These calculated values have been blurred a little, so none is exact

| crystal | symmetry | case | theory | result |
|---|---|---|---|---|
| rutile SnO2 | P42/mnm | F on O's site next to Zn on Sn's site | approximate hybrid DFT (HSE06) | binding energy E_b for F_O^{+} + Zn_Sn^{-} → (F_O–Zn_Sn)^{0} (> 0 is attractive) 0.95 eV |
| ZnGaInO4 | P2/m | Mg-vacancy pair (MgZn–VO), ordered alloy | approximate hybrid DFT (HSE06) | binding energy E_b for E_F at the CBM (> 0 is attractive) -0.6 eV |